- hexagonal Fe2RhMg3Y3 [P-62m]: ML-r2SCAN ρ_0 × λ 23.4 ×10⁻¹⁶ Ω m²